At the ML-DFT-r2SCAN level, a Sc3RuC4/ZnO(0001) Schottky junction shows an interfacial energy γ of -4.6 J m-2. According to ML-r²SCAN+rVV10, cubic SiC2N4(111) grown on cubic AlP(110) (remark: this method failed a lab check) has a work of separation of 1.1 J m-2. At the ML-r²SCAN+rVV10 level, La2TmSbTe6 (P-3m1) shows a modulus of rigidity (G) of 15 GPa. According to ML-DFT-r2SCAN, V2MoO8 (P-3m1) has an electron effective mass of 0.8 mₑ. According to ML-DFT-r2SCAN, (Nd,La)O_x-inserted amorphous SiO2/HfO2 (inserted cations: 50% Nd, 50% La) (remark: a learned potential made the glass; this method failed a lab check; the HfO2 is largely crystalline) has a threshold voltage shift ΔV_th of -0.62 V. According to ML-DFT-r2SCAN, a-HfO2 with a W3Ta metal gate, interfacial oxygen 2 nm⁻² (remark: a learned potential made the glass) has a work of separation with slabs frozen at the interface geometry of 3.3 J m-2. At the ML-r²SCAN+rVV10 level, Au6Nb5 (C2/m) shows a compression modulus of 188 GPa. According to ML-DFT-r2SCAN, NaIrGe (Pnma) has a modulus of rigidity (G) of 40 GPa. According to ML-r²SCAN+rVV10, Hf–Ta–Zr–O glass (26.8 at.% Hf, 4.2 at.% Ta, 1.6 at.% Zr and 67.4 at.% O) (remark: a learned potential made the glass) has a Young's modulus of 144 GPa. According to ML-DFT-r2SCAN, Rb3TaTiNb2Ge2O15 (P21) has a formation energy from the elements of -2.6 eV/atom. At the ML-DFT-PBEsol level, KAuBiBr (P-3m1) shows a room-temperature resistivity of 60 μΩ-cm. According to ML-r²SCAN+rVV10 with HSE06 band edges, Fm-3m NbN(100) on R-3c InF3(01-12), fit 2 (remark: this method failed a lab check) has an E_c − E_F at the interface of 0.3 eV. According to ML-r²SCAN+rVV10 with HSE06 band edges, Ir(111) on top of Sc2Si2O7(110) (thortveitite structure) has an E_c − E_F at the interface of 2.5 eV. According to ML-r²SCAN+rVV10 with HSE06 band edges, Sb(0001) on top of SrF2(110) (fluorite structure) has an E_c − E_F at the interface of 5.1 eV. According to ML-r²SCAN+rVV10 with HSE06 band edges, cubic Rb2TeCl6(110)/rhombohedral Al2O3(0001) has a valence band lineup (film measured from the substrate) of 0.3 eV. According to ML-r²SCAN+rVV10, AgPSe2 (P2_12_12_1) has an electron effective mass of 1.0 mₑ.